Learned estimates of DFT results (not simulated directly):

According to ML-r2SCAN with HSE06 band edges, O vacancy in KMgPO4 (P63) (remark: further charges may be stable) has a (0/-1) charge transition level above the VBM of 6.4 eV.

At the ML-r2SCAN and r2SCAN+rVV10 level, CaSb4Te7 (P-3m1) shows an optical dielectric constant of 25.

According to ML-r²SCAN, glassy In2O3–ZnO–GeO2–SnO2 (27.4 mol% In2O3, 34.4 mol% ZnO, 24.2 mol% GeO2, 14 mol% SnO2) (remark: a learned potential made the glass) has a static dielectric constant ε_0 of 14.

According to an ML model of a dielectric-dependent hybrid with spin–orbit coupling, the BiAlO3/PbSnO3 heterojunction, pseudomorphic on LSAT(001) (remark: this method failed a lab check) has a conduction band discontinuity ΔE_c (positive if higher in PbSnO3) of 0.4 eV.

At the ML-r2SCAN+rVV10 level, La(001) deposited on TaB(111) (remark: this method failed a lab check) shows a W_sep of 2.9 J m-2.

At the ML-r2SCAN+rVV10 level, glassy B2O3–SiO2–ZrO2 (38.9 mol% B2O3, 38.9 mol% SiO2, 22.2 mol% ZrO2) (remark: a learned potential made the glass) shows a formation energy per atom (E_form) of -2.8 eV atom⁻¹.

At the ML-r²SCAN level, MgZrHgB3 (P-3m1) shows a ρ(300 K) of 15 uOhm cm.

At the ML-r²SCAN level, the Rh host with V solute at T = 600 K shows a free energy of solute segregation to grain boundaries of -0.1 eV.

At the ML-r²SCAN level, CsGa3F9 (P1) shows an estimated bandgap energy of 3.4 eV.

At the ML-r²SCAN level, a crystalline W3TiN4/a-ZrO2 stack, with 7 interfacial O atoms per nm² (remark: a learned potential made the glass) shows an unrelaxed work of separation of 4.4 J m-2.

At the ML-r²SCAN level, the Va_Si^{0} defect in La2ZnSi3 (P6/mmm) (Si-rich) shows a formation energy E_f of 1.2 eV.

At the ML-HSE06 with spin–orbit coupling level, the Al0.5625Ga0.4375As0.0625P0.9375/ZnSe heterojunction, pseudomorphic on GaAs(001) (remark: this method failed a lab check) shows a valence band discontinuity ΔE_v (positive if higher in Al0.5625Ga0.4375As0.0625P0.9375) of 0.3 eV.